Surrogate-model predictions

| Formula | Theory | Remark | W_sep [J/m2] |
|---|---|---|---|
| cubic YIr2(110)/rhombohedral MgTiO3(01-12) interface | ML-estimated r²SCAN+rVV10 | this method failed a lab check: work of separation | 1.8 |
| L12 TmIn3(111)/hexagonal Ta3AlC2(0001) interface | ML-estimated r²SCAN+rVV10 | - | 3.5 |
| rhombohedral BaGeF6(01-12)/orthorhombic inverse perovskite Sr3SiO(010) interface | ML-estimated r²SCAN+rVV10 | - | 1.4 |
| orthorhombic Y4C5(010)/tetragonal Pt2Si(100) interface | ML-estimated r²SCAN+rVV10 | - | 3 |
| R-3m Y2C(0001) on Pm-3n Nb3Pt(111) | ML-estimated r²SCAN+rVV10 | - | 2.9 |
| C2/m CuAl(10-1) on Cmcm AgCuS(001) | ML-estimated r²SCAN+rVV10 | this method failed a lab check: work of separation | 2 |
| Cu(111) on TiO2-terminated BaTiO3(001) | ML-estimated r²SCAN+rVV10 | this method failed a lab check: a work of adhesion's change between two substrates | 1.2 |
| Cmcm Hf3AlN(021) on P63/mmc BN(0001) | ML-estimated r²SCAN+rVV10 | this method failed a lab check: work of separation | 0.4 |
| monoclinic CuAl(10-1)/face-centered cubic Au(110) interface | ML-estimated r²SCAN+rVV10 | - | 3.1 |
| hexagonal MoP(10-10)/NaCl-type ThP(100) interface | ML-estimated r²SCAN+rVV10 | - | 1.9 |
| C15 PrPt2(100)/hexagonal WS2(0001) interface | ML-estimated r²SCAN+rVV10 | this method failed a lab check: work of separation | 1 |
| body-centered cubic V(100)/α-V3S(110) interface | ML-estimated r²SCAN+rVV10 | - | 4 |